{"compound": "Y6Sc3Cd2S5", "space_group": "P21/c", "method": "ML-DFT-r2SCAN", "ωp [eV]": 2.1}
{"compound": "Y6NiRh", "space_group": "Pmc21", "method": "ML-DFT-r2SCAN", "ωp [eV]": 1.5}
{"compound": "Ba5MgTi4In5", "space_group": "Cm", "method": "ML-DFT-r2SCAN", "ωp [eV]": 1.1}
{"compound": "Sc6Si6Pb9C4", "space_group": "P3m1", "method": "ML-DFT-r2SCAN", "ωp [eV]": 3.9}
{"compound": "Cu8PtIn2", "space_group": "Pnnm", "method": "ML-DFT-r2SCAN", "ωp [eV]": 6.4}
{"compound": "La2Cu3Au2", "space_group": "Cmcm", "method": "ML-r2SCAN, from the Fermi surface", "average plasma frequency [eV]": 3.3}
{"compound": "Ca5Ta5Cu2", "space_group": "C2/m", "method": "ML-DFT-r2SCAN", "ωp [eV]": 2.3}
{"compound": "Nb18Co6Sn6Pt", "space_group": "Pbcm", "method": "ML-DFT-r2SCAN", "ωp [eV]": 1.7}
{"compound": "Na3HgF6", "space_group": "R3", "method": "ML-DFT-r2SCAN", "ωp [eV]": 0.5}
{"compound": "CrMn2Co3", "space_group": "Cmmm", "method": "ML-DFT-r2SCAN", "ωp [eV]": 2.8}
{"compound": "Pd5In2Zn", "space_group": "I4/mmm", "method": "ML-DFT-r2SCAN", "ωp [eV]": 5.6}
{"compound": "Hf2RuCoRh2Al2", "space_group": "P-4m2", "method": "ML-DFT-r2SCAN", "ωp [eV]": 3.4}
{"compound": "NbBeSi", "space_group": "Immm", "method": "ML-DFT-r2SCAN", "ωp [eV]": 4.6}
{"compound": "Ba5La10Ag6Ge3", "space_group": "P4mm", "method": "ML-DFT-r2SCAN", "ωp [eV]": 1.8}
{"compound": "SrAl3Ge", "space_group": "P4/mmm", "method": "ML-DFT-r2SCAN", "ωp [eV]": 5.3}
{"compound": "Pd2Cu3", "space_group": "P4/mmm", "method": "ML-DFT-r2SCAN", "ωp [eV]": 6.2}